Surrogate-model predictions

Formula & Symmetry & System & Method & Remark & Result \\
\hline
HfO2 & Pca21 & interstitial Li next to interstitial O & surrogate HSE06 & - & binding energy of the complex (> 0 is attractive) for (Li$_\text{i}$-O$_\text{i}$)′ from Li$_\text{i}^{•}$ + O$_\text{i}$′′ 0.77 eV \\
4H-SiC & P63mc & Nb on C's site next to Re on C's site & ML-predicted HSE06 & shallow levels aren't counted & (-1/0) defect level above the top of the valence band 3.02 eV \\
GaP & F-43m & N migration by the interstitial mechanism, zinc-blende, charge -1 & ML-predicted HSE06 & - & migration barrier 1.59 eV \\
alpha-Al2O3 & R-3c & Ti on Al's site next to interstitial Cu & estimated HSE06 & - & binding energy of the complex (> 0 is attractive) for (Ti$_\text{Al}$-Cu$_\text{i}$)$^{••}$ from Ti$_\text{Al}^{•}$ + Cu$_\text{i}^{•}$ -0.1 eV \\
AlN & - & Sr–Zr defect pair (Sr$_\text{Al}$–Zr$_\text{Al}$) & ML-HSE06 & - & binding energy of the complex (> 0 is attractive) for (Sr$_\text{Al}$-Zr$_\text{Al}$)$^{×}$ from Sr$_\text{Al}$′ + Zr$_\text{Al}^{•}$ 0.65 eV \\
β-Ga$_{2}$O$_{3}$ & - & B–Hf defect pair (B$_\text{Ga}$–Hf$_\text{Ga}$) & ML-estimated HSE06 & shallow levels aren't counted & (+1/+2) defect level above the top of the valence band 0.28 eV \\
ZrO2 & P21/c & Se migration by the vacancy mechanism, monoclinic, on O's site, paired with a vacancy of O, charge +2 & ML-predicted HSE06 & - & migration barrier 2.52 eV \\
alpha-quartz SiO$_{2}$ & - & As–Hf defect pair (As$_\text{O}$–Hf$_\text{Si}$) & surrogate HSE06 & shallow levels aren't counted & (0/+1) defect level above the top of the valence band 3.09 eV \\
Si & - & Cr–O defect pair (Cr$_\text{i}$–O$_\text{i}$) & ML-HSE06 & shallow levels aren't counted & (0/+1) defect level above the top of the valence band 1.13 eV \\
ZnO & - & Be–Li defect pair (Be$_\text{Zn}$–Li$_\text{Zn}$) & surrogate HSE06 & shallow levels aren't counted & (-1/0) defect level below the bottom of the conduction band 1.91 eV \\